Surrogate-model predictions

formula	functional	work of separation [J/m²]
body-centered tetragonal In (110) covered by rhombohedral Ni$_3$S$_2$ (01$\bar{1}$2)	ML-predicted r²SCAN+rVV10	2.1
cubic ScF$_3$ (100) covered by tetragonal Ba$_3$TiS$_5$ (001)	ML-predicted r²SCAN+rVV10	1